Compound & Space group & Case & Functional & Remark & Result \\
\hline
orthorhombic LaPaS$_3$ & Pnma, No. 62 & - & ML-r²SCAN & - & Fermi velocity v$_F$ (rms) 1.35 ×10⁵ m/s \\
hexagonal LaRu$_2$ & P6$_3$/mmc, No. 194 & - & ML-r²SCAN & - & current spin polarization -4 % \\
orthorhombic CdBe$_7$Se$_8$ & Fmm2, No. 42 & evaluated at temperature T = 300 K & ML-r²SCAN & - & frequency at 90% cumulative lattice thermal conductivity 146 cm^-1 \\
rhombohedral KNdO$_2$ & R-3m, No. 166 & - & ML-r2SCAN+U & - & DOS effective mass m$_d$* of the conduction band 1.57 m₀ \\
orthorhombic TiCo$_5$ & Cmmm, No. 65 & - & ML-r²SCAN & - & magnitude of the spin polarisation of the Fermi-level density of states 52.4 % \\
monoclinic LaBiS$_3$ & P2$_1$/c, No. 14 & hydrogen interstitial defect, under the most favorable growth conditions for the defect & ML-r2SCAN with HSE06 band edges & further charges may be stable & E$_f$(q = +1, E$_F$ = E$_{VBM}$) -0.17 eV \\
K3NaMo2O8 & P-3m1 & - & ML-r²SCAN & - & vibrational Helmholtz free energy at 200 K 36.3 meV/atom \\
monoclinic LaYSc$_3$Al$_5$Ni$_2$ & Cm, No. 8 & - & ML-r²SCAN & - & minimum plasma energy ħω_p 1.93 eV \\
monoclinic Gd$_2$Cr$_3$O$_{12}$ & C2/c, No. 15 & - & ML-r2SCAN + SOC & - & α (VB spin splitting) 0.0000 eV Å \\
monoclinic Cu$_2$ZnIn$_2$S$_5$ & Cm, No. 8 & arsenic substituting for sulfur & ML-r2SCAN, against HSE06's band edges & - & depth of the deepest CTL from the closest band edge 0.364 eV \\
monoclinic KInP$_2$O$_7$ & P2$_1$/c, No. 14 & - & ML-r2SCAN + SOC & - & spin splitting Δ$_{CB}$ 0.0 meV \\
monoclinic TlSrAsS$_4$ & P2$_1$/m, No. 11 & - & ML-r2SCAN+rVV10 & - & T$_D$ derived from the average phonon frequency 341 K \\
cubic Mn$_{20}$Mg$_3$B$_6$ & Fm-3m, No. 225 & - & ML-r²SCAN & - & electronic DOS at the Fermi energy 0.507 per eV per atom \\
triclinic C$_{13}$H$_{13}$IO$_3$S & P-1, No. 2 & - & ML-r2SCAN+rVV10 shifted to the HSE06 gap & - & long-wavelength refractive index 1.80 \\
KNaTeF6 & P3 & - & ML-r²SCAN & - & hole effective mass m$_h$* in the (001) plane 10.8 m₀ \\
In–Sn–Ge–Zn–O glass (16.2 at.% In, 10.7 at.% Sn, 7.4 at.% Ge, 2.6 at.% Zn and 63.1 at.% O) & - & - & ML-r2SCAN+rVV10 & a learned potential made the glass & average nearest-neighbor bond length 2.061 Å \\